Estimates for ideal, clean interfaces

{"formula": "cubic SrMnO3(100) covered by tetragonal Cu2WS4(001)", "xc": "ML-r2SCAN+rVV10", "work of separation [J/m²]": 0.68}
{"formula": "interface between Au(001) and RuO2(101) (rutile structure)", "xc": "ML-r2SCAN+rVV10", "remark": "this method has passed no lab check, and failed one on pairs that react", "work of separation [J/m²]": 1.24}
{"formula": "cubic Sc3InN(100) covered by bcc K(110)", "xc": "ML-r2SCAN+rVV10", "work of separation [J/m²]": 0.8}
{"formula": "cubic Li2S(111) covered by hexagonal Hf5Si3(0001)", "xc": "ML-r2SCAN+rVV10", "remark": "this method failed a lab check: work of separation", "work of separation [J/m²]": 1.32}
{"formula": "fcc Cu(100) covered by cubic YIr2(111)", "xc": "ML-r2SCAN+rVV10", "work of separation [J/m²]": 3.11}
{"formula": "rhombohedral MoS2(0001) covered by cubic LaRh2(111)", "xc": "ML-r2SCAN+rVV10", "remark": "this method failed a lab check: work of separation", "work of separation [J/m²]": 1.5}
{"formula": "interface between Be(0001) and PbF2(111) (fluorite structure)", "xc": "ML-r2SCAN+rVV10", "remark": "this method failed a lab check: a work of adhesion's change between two substrates", "work of separation [J/m²]": 0.82}
{"formula": "tetragonal SnO2(110) covered by cubic SrHg(110)", "xc": "ML-r2SCAN+rVV10", "remark": "this method failed a lab check: work of separation", "work of separation [J/m²]": 2.13}
{"formula": "cubic SnF3(111) covered by Td-WTe2(001)", "xc": "ML-r2SCAN+rVV10", "remark": "this method failed a lab check: work of separation", "work of separation [J/m²]": 0.16}
{"formula": "interface between Ca(001) and Nb2C(01−11) (anti-CdI2 structure)", "xc": "ML-r2SCAN+rVV10", "remark": "this method has passed no lab check, and failed one on pairs that react", "work of separation [J/m²]": 1.92}
{"formula": "fcc Pt(111) covered by L21 Co2MnAl(111)", "xc": "ML-r2SCAN+rVV10", "work of separation [J/m²]": 4.99}
{"formula": "Fd-3m HfW2(100) on Cmcm Sr2Ta2O7(010)", "xc": "ML-r2SCAN+rVV10", "remark": "this method failed a lab check: work of separation", "work of separation [J/m²]": 1.66}
{"formula": "P63/mmc Dy(10-10) on R-3m PtCoO2(01-12)", "xc": "ML-r2SCAN+rVV10", "work of separation [J/m²]": 3.95}
{"formula": "cubic ZnS(100) covered by cubic C(100)", "xc": "ML-r2SCAN+rVV10", "work of separation [J/m²]": 2.95}
{"formula": "Im-3m Fe(100) on P4/nmm ZrSiS(001)", "xc": "ML-r2SCAN+rVV10", "work of separation [J/m²]": 1.76}
{"formula": "cubic PtSn2(111) covered by hexagonal AlB2(0001)", "xc": "ML-r2SCAN+rVV10", "work of separation [J/m²]": 1.18}
{"formula": "F-43m AlAs(111)A on F-43m BeTe(111)B", "xc": "ML-r2SCAN+rVV10", "work of separation [J/m²]": 2.06}
{"formula": "Fm-3m LaMg3(110) on F-43m GaSb(110)", "xc": "ML-r2SCAN+rVV10", "remark": "this method failed a lab check: work of separation", "work of separation [J/m²]": 1.55}
{"formula": "interface between Au(001) and NaF(110) (rock salt structure)", "xc": "ML-r2SCAN+rVV10", "remark": "this method failed a lab check: a work of adhesion's change between two substrates", "work of separation [J/m²]": 0.5}
{"formula": "α-Mg3Sb2(0001) covered by PbFCl-type CaHBr(001)", "xc": "ML-r2SCAN+rVV10", "work of separation [J/m²]": 0.25}
{"formula": "P63mc MgTe(10-10) on R-3m BaSiF6(10-10)", "xc": "ML-r2SCAN+rVV10", "work of separation [J/m²]": 0.37}
{"formula": "P4/mmm TiAlN2(110) [rock salt (100)] on Pnnm RuSb2(101)", "xc": "ML-r2SCAN+rVV10", "remark": "this method failed a lab check: work of separation", "work of separation [J/m²]": 1.5}
{"formula": "monoclinic BiO2(100) covered by cubic ZnS(100)", "xc": "ML-r2SCAN+rVV10", "work of separation [J/m²]": 1.43}
{"formula": "I-42d MgGeAs2(001) on Pm-3m CsPbBr3(100)", "xc": "ML-r2SCAN+rVV10", "work of separation [J/m²]": 0.62}